Machine-learning estimates, not calculations

When interstitial Co (Coᵢ) diffusion in SiC (carborundum) in P6₃mc, No. 186 (4H, 1+ charge state) is calculated with surrogate DFT-r2SCAN, the migration barrier is 2.16 eV. When Si migration by the interstitial mechanism in HfO2 in P21/c (monoclinic, charge +2) is calculated with ML-estimated DFT-r2SCAN, the migration barrier is 2.7 eV. We ran surrogate DFT-r2SCAN on K migration by the vacancy mechanism in Al2O3 in C2/m (θ-phase, on Al's site, paired with a vacancy of Al, charge -5) and found that its migration barrier is 2.83 eV. We ran ML-estimated DFT-HSE06 on interstitial N (Nᵢ) diffusion in GaSb (gallium(III) antimonide) in F4̄3m, No. 216 (zinc-blende, 2- charge state) and found that its migration barrier is 1.15 eV.